Machine-learning estimates, not calculations

When a defect pair of substitutional nitrogen and an interstitial copper atom in Si is calculated with estimated hybrid DFT (HSE06), the binding energy (positive means attraction) for (N<sub>Si</sub>-Cu<sub>i</sub>)<sup>0</sup> from N<sub>Si</sub><sup>-1</sup> + Cu<sub>i</sub><sup>+1</sup> is 1.51 eV.
We ran estimated hybrid DFT (HSE06) on Cd on Al's site next to Mg on Al's site in α-Al2O3 (R-3c) and found that its binding energy (positive means attraction) for neutral defects is 0.47 eV.
When a defect pair of barium replacing hafnium and an interstitial cobalt atom in monoclinic HfO<sub>2</sub> (No. 14) is calculated with ML-estimated hybrid DFT (HSE06), the binding energy (positive means attraction) for (Ba<sub>Hf</sub>-Co<sub>i</sub>)<sup>+3</sup> from Ba<sub>Hf</sub><sup>0</sup> + Co<sub>i</sub><sup>+3</sup> is 0.37 eV.
We ran ML-estimated hybrid DFT (HSE06) on a defect pair of boron replacing lanthanum and strontium replacing lanthanum in hexagonal La<sub>2</sub>O<sub>3</sub> and found that its binding energy (positive means attraction) for neutral defects is 0.7 eV.
We ran surrogate hybrid DFT (HSE06) on a defect pair of palladium replacing carbon and a silicon vacancy in 4H-SiC (No. 186) and found that its binding energy (positive means attraction) for (Pd<sub>C</sub>-V<sub>Si</sub>)<sup>+3</sup> from Pd<sub>C</sub><sup>+3</sup> + V<sub>Si</sub><sup>0</sup> is 5.36 eV.